formula  symmetry  system  functional  remark  ionization potential (IP) [eV]
cubic GaTlNaRbF6  F-43m  (110) surface  ML-r2SCAN meta-GGA  -  7.18
orthorhombic SmCN2I  Pbcn  (010) surface  ML-r2SCAN meta-GGA  4f levels left out  6.58
triclinic CuZn2VTlO6  P-1  (10-2) surface  ML-r²SCAN+U  -  5.98
triclinic K3SbO4  P-1  (012) surface  ML-r²SCAN+rVV10  -  4.21
orthorhombic CoMn4YBa8O16  Pnma  (121) surface  ML-r²SCAN+U  -  2.82
TbSnO3Cl  C2/m  (001) surface  ML-r2SCAN meta-GGA  4f levels left out  7.74
K3AgS2  R-3c  (11-20) surface  ML-r2SCAN meta-GGA  -  3.11
orthorhombic Hf2ScMg2NaS8  P2221  (100) surface  ML-r²SCAN+rVV10  -  5.77
Mg2In2S5  P-3m1  (10-10) surface  ML-r2SCAN meta-GGA  -  6.01
CsRbBi2  P21/c  (13-1) surface  ML-r²SCAN+rVV10  -  2.45
Ruddlesden–Popper Zr2Ba3O7  -  (103) surface  ML-r2SCAN meta-GGA  -  4.22
tetragonal CaCu2I4  I-42m  (103) surface  ML-r2SCAN meta-GGA  -  5.48
Ge2N  Cc  (021) surface  ML-r2SCAN meta-GGA  -  4.85
orthorhombic GaTeBr  Pbca  (001) surface  ML-r²SCAN+rVV10  -  6.69
monoclinic AlTlGe2O6  C2/c  (021) surface  ML-r2SCAN meta-GGA  -  6.47
HgGe(VO4)2  I-4  (100) surface  ML-r2SCAN meta-GGA  -  8.12